Estimated by a model fitted to DFT

* baddeleyite-type hafnium dioxide, Na-Sn pair (Naᵢ–Sn_Hf): ML-predicted hybrid DFT (HSE06) binding energy (positive if they attract) (between neutral defects) 1.19 eV
* HfZrO4 in Pc, vacancy of Hf next to a vacancy of Zr, an ordered alloy: estimated hybrid DFT (HSE06) binding energy (positive if they attract) (v_Hf(0) + v_Zr(0) → v_Hf–v_Zr(0)) 1.33 eV
* β-Ga2O3 in C2/m, Ca on Ga's site next to Mg on Ga's site: surrogate hybrid DFT (HSE06) binding energy (positive if they attract) (Ca_Ga(-1) + Mg_Ga(0) → Ca_Ga–Mg_Ga(-1)) 0.22 eV
* diamond-cubic germanium, Na-Fe pair (Naᵢ–Feᵢ): ML-hybrid DFT (HSE06) binding energy (positive if they attract) (between neutral defects) 0.17 eV